# Properties predicted by machine learning for real and hypothetical materials (not simulated directly)

When a (10-12) slab of LiReO4 (P3121) (from the bulk band edges) is calculated with ML-r2SCAN, the valence band maximum below the vacuum level is 8.71 eV.
When a (301) slab of Hf3Ti3Cu2W12 (I4/mmm) is calculated with ML-r2SCAN, the surface energy is 2.89 J/m².